* ZrTiZnN in P63mc, (10-11) surface: ML-r2SCAN surface energy 1.77 J/m2
* As₅GeSe₄(0001) surface in P3̄m1, #164: ML-r2SCAN surface energy 0.07 J/m2
* Pt₂GeO₆(016) surface in P2/m, #10: ML-r2SCAN surface energy 1.36 J/m2
* MgB₄Ti₅Se₁₀(011̄2) surface in P3m1, #156: ML-r2SCAN surface energy 0.65 J/m2
* Hf₃Ga₄O₁₂(110) surface in P4/nbm, #125: ML-r2SCAN surface energy 1.34 J/m2
* CoGdC(201) surface in P4₂/mmc, #131: ML-PBEsol surface energy 1.86 J/m2
* RuTaP₂(202̄3) surface in P6̄m2, #187: ML-r2SCAN surface energy 1.73 J/m2
* Ra₂CsGeO₄F(100) surface in I4/mcm, #140: ML-r2SCAN surface energy 0.55 J/m2
* NbZr(101) surface in Pmmn, #59: ML-r2SCAN surface energy 1.88 J/m2
* SePt2Al in P63/mmc, (10-10) surface: ML-r2SCAN surface energy 0.72 J/m2
* Cu2ZnSiTeSe3 in Cm, (011) surface: ML-r2SCAN surface energy 0.40 J/m2
* InAuLi(0001) surface in P6₃/mmc, #194: ML-r2SCAN surface energy 0.60 J/m2